{"formula": "a-Si21.7Sc6Ta5.7O66.6", "xc": "ML-r²SCAN", "remark": "a learned potential made the glass", "energy of formation per atom [eV per atom]": -3.03}
{"formula": "BaCaMgAs2", "sg": "Cmc21", "xc": "ML-r2SCAN+rVV10", "remark": "without LO-TO splitting", "highest Γ-point phonon frequency [1/cm]": 292}
{"formula": "Na2SnO3", "sg": "Cm", "xc": "ML-r2SCAN and r2SCAN+rVV10", "clamped-ion dielectric permittivity ε(∞)": 3.22}
{"formula": "Sc4Pd3Cu", "sg": "P4/mmm", "xc": "ML-r²SCAN", "intrinsic resistivity at 300 K [μΩ·cm]": 15.0}
{"formula": "Tl4ZnTe7", "sg": "P-421m", "xc": "ML-HSE", "estimated Eg [eV]": 0.60}
{"formula": "SrCa13Ga4SeN4", "sg": "P1", "xc": "ML-r2SCAN+rVV10", "plasma energy [eV]": 1.83}
{"formula": "Pm-3m YZn(110) on Cmcm SrSn(001)", "xc": "ML-r2SCAN+rVV10", "remark": "this method failed a lab check", "work of separation (WoS) [J/m2]": 1.49}
{"formula": "amorphous La38Sb35Al27 oxide", "xc": "an ML model of a learned potential", "mass per unit volume [g/cm^3]": 4.93}
{"formula": "LaCo2Si2N", "sg": "I4/mmm", "xc": "ML-r²SCAN", "G-modulus [GPa]": 90}
{"formula": "SrCuMg14O16", "sg": "P4/mmm", "xc": "ML-HSE", "estimated Eg [eV]": 2.73}
{"formula": "CsSnBi", "sg": "P63mc", "xc": "ML-r²SCAN", "ε∞ (r2SCAN)": 14.6}
{"formula": "CrCu2", "sg": "P6222", "xc": "ML-r²SCAN", "direction-averaged coefficient of linear thermal expansion (CLTE) at 300 K [ppm/K]": 14.4}
{"formula": "C18H6F10", "sg": "P-1", "xc": "ML-r2SCAN+rVV10", "remark": "without LO-TO splitting", "highest Γ-point phonon frequency [1/cm]": 2755}
{"formula": "MgZnHgO2F2", "sg": "P4/nmm", "xc": "ML-PBEsol+U", "total (electronic + ionic) dielectric constant": 13.6}
{"formula": "Nb3Al (triniobium aluminide)", "sg": "Pm-3n", "case": "(110) face", "xc": "ML-r²SCAN", "work function [eV]": 4.06}
{"formula": "monolayer gallium telluride in contact with zirconium silicon selenide", "xc": "ML-r2SCAN+rVV10", "work of adhesion W_adh for rigid separation [J/m2]": 0.28}
{"formula": "Ta4CuGe2O15", "sg": "P-6", "xc": "ML-HSE", "estimated Eg [eV]": 3.49}
{"formula": "Pnma Ni2Ge(001) on Fm-3m MgO(100), fit 2", "xc": "ML-r2SCAN+rVV10 with HSE06 band edges", "remark": "this method failed a lab check", "n-type barrier height [eV]": 3.37}
{"formula": "BiScO2S", "sg": "P4mm", "xc": "ML-r²SCAN", "remark": "without LO-TO splitting", "highest Γ-point phonon frequency [1/cm]": 529}
{"formula": "a-W12.4Nb10.2La4.2Si1.4O71.8", "xc": "ML-r2SCAN with HSE06's shift", "remark": "a learned potential made the glass; this method failed a lab check", "estimated Tauc-plot optical bandgap [eV]": 4.21}
{"formula": "Zr2SnO6", "sg": "P-31m", "case": "neutral oxygen-site vacancy, at the O-rich extreme", "xc": "ML-r²SCAN", "E_f [eV]": 4.85}
{"formula": "HfCuGa2", "sg": "P4/mmm", "xc": "ML-r²SCAN", "plasma energy [eV]": 5.52}
{"formula": "V3Sn2S2", "sg": "R-3m", "case": "V–Sn antisite pair, charge: 0", "xc": "ML-r²SCAN", "energy cost of swapping two nearby atoms [eV]": 3.27}
{"formula": "SrHfO3/Sr0.5Pb0.5Sn0.5Ti0.5O3 on K0.5Ag0.5NbO3(001)", "xc": "an ML model of a dielectric-dependent hybrid with spin–orbit coupling", "remark": "this method failed a lab check", "CBO (Sr0.5Pb0.5Sn0.5Ti0.5O3 relative to SrHfO3) [eV]": -1.33}
{"formula": "AgCd2InSe4", "sg": "I-42m", "case": "cadmium-site hafnium", "xc": "ML-r2SCAN+rVV10 with HSE06 band edges", "remark": "further charges may be stable", "(+/0) donor level above the valence band [eV]": 1.18}
{"formula": "niobium trialuminide deposited on zinc oxide (0001)", "xc": "ML-r2SCAN with HSE06 band edges", "remark": "this method failed a lab check", "n-type barrier height [eV]": -0.64}
{"formula": "cubic ScNiSb(110)/tetragonal strontium hydride chloride (001) heterojunction", "xc": "ML-r2SCAN+rVV10 with HSE06 band edges", "VBO (ScNiSb relative to SrHCl) [eV]": 3.65}
{"formula": "amorphous tantalum-indium-selenium (67 at.% Ta, 12 at.% In and 21 at.% Se)", "xc": "ML-r2SCAN with HSE06's shift", "remark": "a learned potential made the glass; this method failed a lab check", "estimated Tauc-plot optical bandgap [eV]": 2.45}
{"formula": "tantalum-aluminum-silicon metallic glass (61 at.% Ta, 22 at.% Al and 17 at.% Si)", "xc": "ML-r²SCAN", "remark": "a learned potential made the glass", "ΔE_form [eV per atom]": -0.19}
{"formula": "Ba2Fe9As10O35", "sg": "P-1", "xc": "ML-PBEsol+U", "clamped-ion dielectric permittivity ε(∞)": 3.85}
{"formula": "BaAg2GeS4", "sg": "I222", "xc": "ML-r2SCAN, averaged at 300 K, over all directions", "average hole effective mass [mₑ]": 0.48}
{"formula": "(112) Sc3RhB2 surface", "sg": "Pmmm", "xc": "ML-r²SCAN", "work function [eV]": 3.39}